Surrogate-model predictions

compound & space group & system & method & result \\
\hline
β-Si3N4 & - & interstitial Mn atoms, q = +1 & estimated r2SCAN & activation energy for migration 0.22 eV \\
C & Fd-3m & diffusing Mg interstitials with charge 0, diamond-cubic & ML-estimated HSE06 & migration enthalpy 1.95 eV \\
SiC & - & Cd_Si–V_Si complex [-1], 3C & ML-predicted HSE06 & rate-limiting migration barrier 4.8 eV \\
θ-Al2O3 & - & Fe in interstitial configuration with charge 0 & ML-predicted r2SCAN & migration enthalpy 0.14 eV \\
hexagonal La2O3 & - & interstitial Re atoms with charge +1 & surrogate r2SCAN & migration barrier 1.46 eV \\
HfO2 & - & +2 state of Si interstitial, monoclinic & ML-estimated r2SCAN & hopping barrier for long-range diffusion 2.69 eV \\
ZrO$_{2}$ & P2$_{1}$/c & interstitial vanadium diffusion, monoclinic, charge state +4 & ML-predicted HSE06 & migration barrier 2.19 eV \\
Sc2O3 & - & Ge in interstitial configuration, q = +2, bixbyite & estimated r2SCAN & energy barrier for diffusion (excluding formation) 1.65 eV \\
GaSb & - & Pd(i) with charge 0, zinc-blende & ML-estimated HSE06 & migration barrier 0.25 eV \\
LiTaO3 & - & +2 state of interstitially diffusing Co, rhombohedral & ML-estimated r2SCAN & migration barrier 1.88 eV \\
Ge & - & Au interstitial carrying total charge +1, diamond-cubic & ML-estimated r2SCAN & diffusion barrier 0.18 eV \\
CoSi2 & - & Ni_Co–V_Co pair, fluorite-type & estimated r2SCAN & hopping barrier for long-range diffusion 2.56 eV \\
ZnS & F-43m & Ba hopping via vacancies, zinc-blende, on Zn's site, paired with a vacancy of Zn, charge -2 & ML-predicted r2SCAN & hopping barrier for long-range diffusion 1.81 eV \\
BAs & - & Cr interstitial with charge +3, zinc-blende & surrogate r2SCAN & rate-limiting migration barrier 2.43 eV \\
AlN & P63mc & +5 state of P on interstitial sites, wurtzite & surrogate r2SCAN & migration barrier 3.03 eV \\
rock-salt MgO & - & interstitially diffusing B in charge state +1 & ML-estimated r2SCAN & rate-limiting migration barrier 1.84 eV \\